PbHf3O8 (P-42m) by ML-HSE06 => estimated band gap 3.51 eV
Al10Ni5O18 (No. 137) by ML-HSE06 => estimated band gap 1.29 eV
Sb2OF8 (C2/m) by ML-HSE06 => estimated band gap 4.18 eV
Ba4Bi3 (No. 220) by ML-HSE06 => estimated band gap 0.00 eV
KAg2Bi3F12 (No. 143) by ML-HSE06 => estimated band gap 5.30 eV
CaTa2Te4 (C2/m) by ML-HSE06 => estimated band gap 0.00 eV
Pb3(CO3)2 (No. 2) by ML-G0W0 with spin-orbit coupling => estimated band gap 4.37 eV
Ag2HgSiTe3S (No. 194) by ML-DD-r2SCANH with spin-orbit coupling => estimated band gap 0.78 eV
Sb2S3 (No. 12) by ML-GW (G0W0@r2SCAN) => estimated band gap 1.84 eV
MgPtAs4 (No. 76) by ML-HSE06 => estimated band gap 0.85 eV
Sr2InNbO6 (No. 87) by ML-HSE06 => estimated band gap 5.34 eV
Bi4MoGe5O18 (No. 6) by ML-HSE06 => estimated band gap 2.53 eV
HfSn6O8 (I-4) by ML-HSE06 => estimated band gap 2.51 eV
MoMnMg2 (No. 216) by ML-HSE06 => estimated band gap 0.00 eV
LaHoTiCdO6 (R3m) by ML-HSE06 (remark: 4f levels left out) => estimated band gap 4.46 eV
C10H9FLa2S3 (No. 2) by ML-HSE06 => estimated band gap 3.61 eV